ML-r2SCAN+rVV10 with HSE06 band edges gives a film of Tl(0001) on TiO2-terminated SrTiO3(001) (cubic perovskite structure) an electron barrier height of 0.17 eV.